formula & space group & case & functional & remark & result \\
\hline
HfS3(001) [P21/m] with a La2O2Se(0001) [P-3m1] overlayer & - & - & ML-r2SCAN+rVV10 with HSE06 band edges & - & E_v(La2O2Se) - E_v(HfS3) 1.57 eV \\
Ti3Ga/InP(001) & - & - & ML-DFT (r2SCAN) & - & interfacial energy γ -0.49 J/m² \\
VTc(110) [Pm-3m] deposited on CaF2(111) [Fm-3m], lattice match 3 & - & - & ML-r2SCAN+rVV10 with HSE06 band edges & this method failed a lab check & electron Schottky barrier 3.00 eV \\
a-W0.48B0.27La0.25O0.997N0.816 & - & - & ML-DFT (r2SCAN) & a learned potential made the glass & static dielectric constant 16.5 \\
Sc5Sn3 on β-Ga2O3(001) & - & - & ML-r2SCAN with HSE06 band edges & this method failed a lab check & electron Schottky barrier -0.09 eV \\
Ra(PF6)F & P-1 & F(i) defect & ML-hybrid DFT (HSE06) & further charges may be stable & (+1/0) level relative to the valence band maximum 0.88 eV \\
a-Ca39Se49S12 & - & - & ML-r2SCAN+rVV10 & a learned potential made the glass & mass density ρ_m 3.79 g/cm³ \\
silver aluminate (AgAlO2) & R-3m & (01-12) facet, from the bulk band edges & ML-DFT (r2SCAN) & - & ionization energy 5.59 eV \\